Approximate values from a learned model for real and hypothetical materials

When Sc₄SiS₃ [R-3m] is calculated with ML-r²SCAN+rVV10, the shear modulus is 60 GPa.
When Co₃Ni₇Ge₉Os₂ [P-1] is calculated with ML-r2SCAN meta-GGA, the shear modulus is 79 GPa.
When Ta₄PtZn₂ [I4/mmm] is calculated with ML-r2SCAN meta-GGA, the shear modulus is 81 GPa.
When Ti₁₀Nb₄ZnS₂₀ [P2₁/c] is calculated with ML-r2SCAN meta-GGA, the shear modulus is 54 GPa.
We ran ML-r²SCAN+rVV10 on Mg₄Ga₂N [I4/mmm] and found that its shear modulus is 50 GPa.
When TiAl₃ [R-3m] is calculated with ML-r2SCAN meta-GGA, the shear modulus is 77 GPa.
When Na₂MgSiS₄ [Pmn2₁] is calculated with ML-r²SCAN+rVV10, the shear modulus is 12 GPa.
We ran ML-r²SCAN+rVV10 on CaY₂Sb₂Te [I4/mmm] and found that its shear modulus is 36 GPa.
When Zr2CuAl [Fm-3m] is calculated with ML-r2SCAN meta-GGA, the shear modulus is 34 GPa.
When LaY₂Hf₃Zn₄Au₂ [Cmcm] is calculated with ML-r2SCAN meta-GGA, the shear modulus is 40 GPa.
When GaSn₂Ge₂ [I4/mmm] is calculated with ML-r²SCAN+rVV10, the shear modulus is 20 GPa.
When Zr3Sc4GaNi4 [P31m] is calculated with ML-r2SCAN meta-GGA, the shear modulus is 34 GPa.